Within ML-r²SCAN, monoclinic Na5GdO5 (C2/m) is found to have a hole mass of 4.4 m_e.
triclinic Gd2B20H14PbCl6O2 (P-1) was studied in ML-r2SCAN+rVV10, where its hole mass equals 5.4 m_e.
tetragonal Sr3CaPo4 (P4/mmm) was studied in ML-r2SCAN+rVV10, where its hole mass equals 0.54 m_e.
Within ML-r2SCAN+U, BaHgTiO4 (I4mm) is found to have a hole mass of 1.73 m_e.
Within ML-r2SCAN+rVV10, C16H19BrO3S (P-1) is found to have a hole mass of 11.0 m_e.
tetragonal BiPS4 (I41/acd) was studied in ML-r²SCAN, where its hole mass equals 2.13 m_e.
Within ML-r2SCAN, without spin-orbit coupling, averaged at 300 K, over all directions, orthorhombic Ca2MnSe3 (Pnma) is found to have a mean hole mass of 2.71 mₑ.
Within ML-r2SCAN+U, monoclinic Na2Pu2O7 (C2/m) is found to have a hole mass of 3.7 m_e.